| crystal | symmetry | functional | result |
|---|---|---|---|
| MnFeZn4 | P4/mmm | ML-DFT (r2SCAN) | direction-averaged coefficient of linear thermal expansion (CLTE) at 300 K 18.3 ppm/K |
| LaAlTeS6 | P312 | ML-r2SCAN, quasi-harmonic to first order | r²SCAN orientation-averaged coefficient of linear thermal expansion at 300 K 9.1 ppm/K |
| Ti3Te | Pm-3n | ML-DFT (r2SCAN) | direction-averaged coefficient of linear thermal expansion (CLTE) at 300 K 10.3 ppm/K |
| MgCuGe | P4/nmm | ML-r2SCAN, quasi-harmonic to first order | r²SCAN orientation-averaged coefficient of linear thermal expansion at 300 K 17.5 ppm/K |
| Mg2SnSiAs4 | Cm | ML-r2SCAN+rVV10, quasi-harmonic to first order | r²SCAN orientation-averaged coefficient of linear thermal expansion at 300 K 5.0 ppm/K |
| Hf3MnAl3 | Cm | ML-r2SCAN, quasi-harmonic to first order | r²SCAN orientation-averaged coefficient of linear thermal expansion at 300 K 9.0 ppm/K |
| Nb4P3N | C2/m | ML-DFT (r2SCAN) | direction-averaged coefficient of linear thermal expansion (CLTE) at 300 K 6.6 ppm/K |
| Tc2OsN | P-6m2 | ML-r2SCAN, quasi-harmonic to first order | r²SCAN orientation-averaged coefficient of linear thermal expansion at 300 K 5.5 ppm/K |
| Mg2Ta9CrS | C2/m | ML-r2SCAN+rVV10 | direction-averaged coefficient of linear thermal expansion (CLTE) at 300 K 7.2 ppm/K |
| SnIrSe | Pbca | ML-r2SCAN, quasi-harmonic to first order | r²SCAN orientation-averaged coefficient of linear thermal expansion at 300 K 7.3 ppm/K |
| PtZrO4 | P2/c | ML-r2SCAN, quasi-harmonic to first order | r²SCAN orientation-averaged coefficient of linear thermal expansion at 300 K 3.5 ppm/K |
| La2Ta6Si4As2Au | P1 | ML-r2SCAN, quasi-harmonic to first order | r²SCAN orientation-averaged coefficient of linear thermal expansion at 300 K 7.2 ppm/K |
| CoNiB | Pnma | ML-r2SCAN, quasi-harmonic to first order | r²SCAN orientation-averaged coefficient of linear thermal expansion at 300 K 10.0 ppm/K |
| SrPd2In | Fm-3m | ML-r2SCAN, quasi-harmonic to first order | r²SCAN orientation-averaged coefficient of linear thermal expansion at 300 K 26.2 ppm/K |
| Sc3MoN4 | I4/mmm | ML-r2SCAN, quasi-harmonic to first order | r²SCAN orientation-averaged coefficient of linear thermal expansion at 300 K 7.1 ppm/K |
| boron sulfide (B2S3) | I213 | ML-r2SCAN, quasi-harmonic to first order | r²SCAN orientation-averaged coefficient of linear thermal expansion at 300 K 22.8 ppm/K |